Rough figures, taken from calculations and perturbed at random.

Within the approximate r2SCAN+rVV10 approximation, the ideal work of separation (W_sep) for cubic RbAu(110) on a cubic CsPbBr3(110) substrate takes the value about 0.1 J m⁻².
Note that the approximate hybrid DFT (HSE06) energy of segregation to the interface from within Si0.75Ge0.25 for the Si/Si0.75Ge0.25(001) heterostructure with Sb replacing an interfacial Ge or Si atom (sheet concentration of 1.66×10¹⁴ atoms/cm²) (remark: the alloy is an ordered stand-in) is 0.03 eV.
The approximate hybrid DFT (HSE06) number for the E_CBM - E(2−/0) of C on B's site next to a vacancy of N in BN (F-43m) (remark: C_B–v_N(-2) can rearrange into a lower defect; the host may rearrange around C_B–v_N(-2); C_B–v_N can rearrange into a lower defect) is about 1.58 eV.
Within the approximate hybrid DFT (HSE06) approximation, the E(4−/3−) - E_VBM for the Mg-Mg pair (Mg_{Si}–Mg_{Si}) in β-Si3N4 (remark: Mg_Si–Mg_Si(-4) may not be converged) takes the value 2.94 eV.
With approximate r2SCAN (VASP, relaxed), the n-SBH change for the amorphous Ti0.50(Si,Ge)0.50 contact to Si0.5Ge0.5 with Si replaced by Se at film site 2 (neighbouring atoms 2 Ti, 1 Ge and 2 Si, wide sample 1) is -0.07 eV.
The CBO (Bi2SiO5 relative to CuCl) for an orthorhombic Bi2SiO5(100)/cubic CuCl(100) stack, according to approximate r2SCAN+rVV10 with HSE06 band edges, is -1.4 eV.
The approximate hybrid DFT (HSE06) number for the binding energy (positive if bound) for neutral defects of the F-Ge pair (F_{i}–Ge_{Ga}) in hexagonal GaN (remark: F_i can rearrange into a lower defect) is 3.19 eV.
With approximate hybrid DFT (HSE06), the binding energy (positive if bound) for neutral defects for the N-Al pair (N_{O}–Al_{Sn}) in rutile SnO2 (remark: the host may rearrange around Al_Sn–N_O(0)) is about 0.78 eV.
For the donor ionization energy (0/+) for C on O's site next to C on O's site in monoclinic ZrO2 (P21/c) (remark: a level of C_O–C_O may be missing), the approximate hybrid DFT (HSE06) value is about 1.6 eV.
Checked the approximate DFT (r2SCAN) energy with respect to the main interfacial site when replacing Si in the first atomic layer of silicon for substitutional Sb on the Si site at the GaP/Si(001) interface (sheet concentration of 1.69×10¹⁴ atoms/cm²) and got 0.52 eV.
In approximate DFT (r2SCAN), the Arrhenius activation energy for diffusion associated with migration of the Re_{Ta}–V_{Ta} pair in bcc Ta (Im-3m, no. 229) is about 4.64 eV.
Within the approximate r2SCAN with HSE06 band edges approximation, the p-type Schottky barrier for Nb3Pt on 3C-SiC(110) (remark: this method failed its lab check) takes the value 1.55 eV.
Density functional theory with approximate HSE06+SOC puts the VBO (AlAs0.0625P0.9375 relative to Al0.1875Ga0.8125P) for AlAs1−xPx (x = 0.9375)/AlxGa1−xP (x = 0.1875) (substrate: AlAs0.0625P0.9375(001)) at about -0.35 eV.
The approximate PBE0 data give the E(+/2+) - E_VBM for the N-Ca pair (N_{O}–Ca_{Hf}) in baddeleyite-type HfO2 as 1.82 eV.
For the energy barrier for migration within the (0 0 1) plane of Fe_{i} diffusion in hexagonal La2O3 (P-3m1, no. 164, q=+3, unpaired electrons: 5) (remark: The lowest form's or the saddle's largest moves, in the smaller cell and then in HSE06, add up to over 0.8 Å, so HSE06's value is less sure), approximate DFT (r2SCAN) yields 0.9 eV.
Note on migration of the Zn_{Cu}–V_{Cu} pair in fcc Cu (Fm-3m, no. 225): Arrhenius activation energy for diffusion with approximate DFT (r2SCAN) is about 2.0 eV.
With approximate r2SCAN+rVV10 with HSE06 band edges, the VBO (As2Te3 relative to Ag2BaSnSe4) for C2/m As2Te3(001) on I222 Ag2BaSnSe4(010) is 0.15 eV.
